Machine-learning estimates, not calculations

P-3m1 CaMg2Sb2(0001) on Pnma BaCu2S2(001) / surrogate r2SCAN+rVV10 / work of separation W_sep 1.3 J/m²